Output of a DFT surrogate for materials that may not exist

When Pd8V2In (C2/m) is calculated with ML-r²SCAN, the ρ is 10.7 g cm⁻³. We ran ML-r²SCAN on Zr3NbZn4 (P4/mmm) and found that its ρ is 7.39 g cm⁻³.